compound, method, remark, ΦBn [eV]
cubic ScSe(100)/γ-Bi₂MoO₆(100) contact, ML-r2SCAN+rVV10 with HSE06 band edges, this method failed a lab check, 0.1
α-Al(110)/half-Heusler ZrCoBi(100) contact, ML-r2SCAN+rVV10 with HSE06 band edges, this method failed a lab check, 0.4
"cubic RuAl(110)/monoclinic AlNbO₄(201̄) contact, lattice match 4", ML-r2SCAN+rVV10 with HSE06 band edges, this method failed a lab check, 1.9
I4/mcm Fe2B(001) on F-43m AlP(110), ML-r2SCAN+rVV10 with HSE06 band edges, this method failed a lab check, 0.6
cubic HfC(100)/cubic NiF₂(111) contact, ML-r2SCAN+rVV10 with HSE06 band edges, this method failed a lab check, 2.3
α-Al(111)/cubic Ag₂O(110) contact, ML-r2SCAN+rVV10 with HSE06 band edges, this method failed a lab check, 0.1
bcc Nb(100)/cubic Ag₂O(110) contact, ML-r2SCAN+rVV10 with HSE06 band edges, this method failed a lab check, 0.1
cubic BaMoO₃(100)/α-Bi₂Ti₄O₁₁(100) contact, ML-r2SCAN+rVV10 with HSE06 band edges, this method failed a lab check, 0.5